Calculated results with some random noise added

Task: estimate the approximate HSE06 result for hafnium substituting for aluminum complexed with carbon substituting for aluminum in alpha-alumina (remark: C_Al–Hf_Al(-2) has rearranged away from the named sites; the host may rearrange around C_Al(-3)).
Answer: pairing energy for (C_Al-Hf_Al)²⁻ formed from C_Al³⁻ + Hf_Al⁺ (energy released on pairing) 2.16 eV